# A fitted model's guesses for possibly hypothetical materials (not simulated directly)

According to ML-r²SCAN+rVV10 with HSE06 band edges, a P-3m1 Mg3Sb2(0001)/P-3m1 CaO2H2(0001) junction has a hole barrier from the film into the substrate of 4.94 eV.

At the ML-r²SCAN level, RhFeTi4S8 (space group P-1) shows a shear modulus of 56 GPa.

At the ML-r²SCAN level, crystalline Mo3WN4 on top of Al2O3 (remark: a learned potential made the glass; this method failed a lab check) shows an effective metal work function of 4.26 eV.

According to ML-r²SCAN+rVV10, bilayer Zr3IrSe8 (remark: this method failed a lab check) has a work of separation of 0.332 J/m2.

According to ML-r²SCAN with HSE06 band edges, an arsenic dopant on an antimony site in PtSiSb (space group Pbca) (growth conditions giving the lowest defect formation energy) (remark: further charges may be stable) has a formation energy for EF in the middle of the band gap of 0.18 eV.

According to ML-r²SCAN, HfFe4Si (space group Cmc21) has a predicted Eg of 0.00 eV.

At the ML-r²SCAN with HSE06's shift level, amorphous Nb57Bi43 oxide (remark: a learned potential made the glass; this method failed a lab check) shows a predicted E_Tauc of 3.80 eV.

At the ML-r²SCAN+rVV10 level, amorphous titanium aluminum lanthanum oxide (Al/(Ti+Al+La) = 0.31, La/(Ti+Al+La) = 0.25) (remark: a learned potential made the glass) shows a density ρ of 4.47 g/cm³.

According to ML-r²SCAN+rVV10, averaged at 300 K, CdSb2H4F16 (space group P-1) has an average effective mass of holes of 18.4 m_0.

According to ML-r²SCAN+rVV10 with HSE06 band edges, a Fd-3m ZnAl2O4(111)/Pn-3m SiC2N4(100) junction has a hole barrier from the film into the substrate of -0.28 eV.

According to ML-r²SCAN+rVV10, GaS monolayer supported on As(01-12) has an unrelaxed separation energy per unit area of 0.29 J/m2.

At the ML-r²SCAN level, a dilute Sr solute in La (lanthanum) (space group P63/mmc) shows a heat of solution ΔH_sol from the pure element of 0.42 eV.

According to ML-r²SCAN+U+rVV10, Cs3CrCl7 (space group P21/c) has a predicted Eg of 0.15 eV.

According to ML-r²SCAN, Sn in the Ag matrix (T = 900 K) has a GB segregation free energy of -0.13 eV.

According to ML-r²SCAN+rVV10, TiRe2H30C31N2O6 (space group Cc) has a predicted Eg of 2.53 eV.

According to ML-HSE, an aluminum-on-silicon antisite in Be2Al4Si5O18 (space group Cccm) (remark: further charges may be stable) has an ε(0/−1) − Ev of 1.21 eV.